Estimates, from a fitted model

For each compound: ML-estimated c-axis lattice constant [Å]; ML-estimated formation energy [eV/atom]; ML-estimated average volume per atom [Å³]; ML-estimated Young's modulus [GPa]
HoCu6Ge5Ga [#191] 8.04, -0.24, 15.19, 134
TbAgIn [#186] 4.145, -0.49, 23.1, 102
Nb3.9376Ta0.9844Ge2.173Al0.906 [#193] 4.816, -0.47, 16.75, 250
PtCH2O [#84] 6.30, -0.41, 11.44, 35.2
Tl2Si2O9 [#146] 8.86, -1.77, 14.75, 65
FeMg4Pt2 [#136] 6.26, -0.51, 17.12, 114
Cs2CuBr0.77Cl3.23 [#139] 16.26, -1.65, 32.4, 16.3
Zn2TaN(PN4)2 [#108] 7.50, -0.36, 12.38, 138
Mo0.2Nb0.2Ta0.2Ti0.2W0.192Se0.008Si2 [#180] 8.58, -0.46, 14.07, 356
Ba2CuMnNb2O9 [P-3m1] 7.96, -2.76, 12.97, 167
TmCoAsO [#129] 8.81, -1.93, 15.03, 139
CsMoPBrO5 [P4/nmm] 9.16, -2.18, 19.14, 36.6
Ba5Ga16Ag10 [#176] 4.913, -0.33, 21.7, 73
CuIn0.5Zn0.5Se2 [#122] 11.28, -0.55, 22.9, 65
CeIn3Si [I4mm] 10.89, -0.43, 24.7, 72
HfPd2O4 [R-3] 9.01, -1.96, 11.64, 176
Sm2Zn2GeO7 [#113] 5.33, -2.74, 12.97, 143
Mg3Na2As4Ge [#164] 9.52, -0.59, 23.4, 55
Cs3AuSe2 [#167] 13.95, -1.10, 42.9, 15.2
Sr3GaI3F6 [#176] 7.65, -3.10, 22.0, 41.3
GdCu6In6 [#191] 7.27, -0.20, 17.90, 114
GdCr6Si6 [#191] 7.35, -0.39, 13.58, 270
Cu4O1.2B1.8 [#141] 10.31, -0.42, 10.47, 127
La3MnAlS7 [#173] 5.90, -2.04, 22.7, 76